Properties predicted by machine learning for possibly hypothetical materials.

Within ML-DFT-HSE06, fluorine on the oxygen site in Ca2LaNbO6 (#146) (remark: further charges may be stable) is found to have a transition level above valence band (+1/0) of 4.41 eV.